# Approximate values from a learned model

Within ML-r2SCAN, quasi-harmonic to first order, AuNb₃Ta₄ (space group Pmmm) is found to have a mean linear thermal expansion coefficient at 300 K from r2SCAN of 6.7 ppm/K.
the β-Al₁.₅In₀.₂₅Ga₀.₂₅O₃/β-(In₀.₂₅Ga₀.₇₅)₂O₃ heterojunction on a (001) β-Ga₂O₃ substrate was studied in an ML model of a dielectric-dependent hybrid with spin–orbit coupling (remark: this method failed a lab check), where its conduction band offset of β-In₀.₅Ga₁.₅O₃ with respect to β-Al₁.₅In₀.₂₅Ga₀.₂₅O₃ equals -1.19 eV.
Within ML-r2SCAN meta-GGA, Os/Ni site exchange in OsNiO₄ (space group Cmmm) (charge: 0) is found to have a total energy change on exchanging the positions of two nearby atoms of 2.02 eV.
Within ML-r2SCAN+rVV10 with HSE06 band edges, LiZn(100) (Fd3̄m) on CdS(101̄0) (P6₃mc) (remark: this method failed a lab check) is found to have a Schottky barrier Φ_n of 0.09 eV.
Zirconium substituting for lanthanum (Zr_La) in Mo₄La₃O₁₆F (space group P1̄) was studied in ML-DD-RSH-CAM (remark: further charges may be stable), where its transition level ε(0/+) measured from the VBM equals 5.20 eV.
Within ML-r2SCAN meta-GGA, Sn₂Ba₃B₆O₁₆ (space group P1̄) is found to have an ε_inf of 3.03.
the CdTe/ZnCdTe (Zn content 93.75%) heterojunction on a (001) InP substrate was studied in ML-HSE06 with spin–orbit coupling (remark: this method failed a lab check), where its conduction band offset of Zn₀.₉₃₇₅Cd₀.₀₆₂₅Te with respect to CdTe equals 0.76 eV.
Within ML-r2SCAN meta-GGA, crystalline Pt3Tc on amorphous ZrO2 (remark: a learned potential made the glass; this method failed a lab check) is found to have an effective work function (EWF) of 4.91 eV.